Rough figures, taken from calculations and perturbed at random

The As_Si substitutional defect adjacent to H at an interstitial site in 4H-SiC was studied in approximate HSE06, where its binding energy of the pair in charge state +2 equals -0.65 eV.
Within approximate HSE06, one C atom in place of a host O atom directly beside one In atom in place of a host Hf atom in monoclinic HfO2 is found to have a binding energy of the 0 complex of 1.11 eV.
C on Al's site next to Ge on Al's site in α-Al2O3 was studied in approximate HSE06 (remark: C_Al–Ge_Al(-3) has rearranged away from the named sites; the host may rearrange around C_Al–Ge_Al(-3); the host may rearrange around C_Al(-2)), where its binding energy of the -3 complex equals 1.86 eV.
Zn substituting for Al next to the H_i defect in wurtzite AlN (P63mc) was studied in approximate HSE06, where its pair binding energy at total charge -2 equals -0.41 eV.